{"formula": "AlAs0.1875P0.625Sb0.1875–ZnSe heterointerface on GaAs0.6P0.4(001)", "xc": "ML-HSE06 + SOC", "remark": "this method failed a lab check", "valence band offset of AlAs0.1875P0.625Sb0.1875 with respect to ZnSe [eV]": 0.6}
{"formula": "FeSc2S4", "sg": "Fd-3m", "case": "neutral iron vacancy, Fe-rich limit", "xc": "ML-r2SCAN+rVV10", "formation energy [eV]": 1.2}